Surrogate-model predictions

[ML-estimated r2SCAN] MgO in Fm-3m, La migration by the vacancy mechanism, rock-salt, on Mg's site, paired with a vacancy of Mg, charge -1: migration enthalpy = 2.92 eV
[ML-estimated HSE06] InP, vacancy-mediated Na_In (V_In partner) in the -5 charge state, zinc-blende: activation energy for migration = 1.77 eV
[ML-estimated r2SCAN] WS2 in P63/mmc, Zr atom at an interstitial site, q = +2, bulk 2H: diffusion barrier = 1.59 eV
[estimated HSE06] BAs, interstitial Pd atoms [+2], zinc-blende: migration barrier = 1.61 eV